These calculated values have been blurred a little, so none is exact

[approximate HSE06] monoclinic HfO2 [P21/c], F_i interstitial beside Sn replacing a Hf atom (remark: Sn_Hf–F_i(+1) can rearrange into a lower defect; Sn_Hf–F_i(+1) is lower with its parts further apart; Sn_Hf–F_i can rearrange into a lower defect): transition level below conduction band (+1/0) = 4.76 eV
[approximate HSE06] monoclinic Ga2O3, Ca on Ga's site next to Cl on O's site: binding energy for Ca_Ga(-1) + Cl_O(+1) → Ca_Ga–Cl_O(0) = 0.34 eV
[approximate HSE06] HfZrO4 [Pc], extra H atom between lattice sites as a nearest neighbour of the O monovacancy, an ordered alloy (remark: the atom fills the vacancy): energy gain upon v_O(0) + H_i(+1) → v_O–H_i(+1) = 2.27 eV
[approximate HSE06] monoclinic ZrO2 [P21/c], F in place of one O atom paired with a F atom occupying an O site: energy gain upon F_O(0) + F_O(0) → F_O–F_O(0) = -0.41 eV
[approximate HSE06] α-Al2O3, Cu interstitial immediately neighbouring one N atom in place of a host O atom: +1/0 thermodynamic level (from VBM) = 3.97 eV
[approximate HSE06] alpha-BeO, vacancy of O next to interstitial H: fixed-charge binding energy (q = -3) = 0.37 eV
[approximate HSE06] B1 MgO, substitutional Na on the Mg sublattice next to a missing O atom: binding energy of the neutral pair = 4.69 eV
[approximate HSE06] hexagonal La2O3, Y on La's site next to interstitial O: reaction energy gain for Y_La(0) + O_i(0) → Y_La–O_i(0) = 0.19 eV
[approximate HSE06] zinc-blende ZnTe, P on Te's site next to interstitial H: energy released by the reaction P_Te(-1) + H_i(-1) → P_Te–H_i(-2) = -0.14 eV
[approximate r2SCAN] zinc-blende ZnSe, S_Se + V_Se complex [+2]: migration barrier (in all three dimensions) = 1.9 eV
[approximate r2SCAN] ZnO, interstitial La atom with charge +3, wurtzite (remark: In r2SCAN a form with the displaced host atom further from the guest, or the host further rearranged, lies up to 0.5 eV below the lowest compact form): activation energy for migration (in all three dimensions) = 1.1 eV
[approximate r2SCAN] bcc Ta, substitutional Sn on the Ta sublattice diffusing with a Ta vacancy: migration barrier (in all three dimensions) = 0.5 eV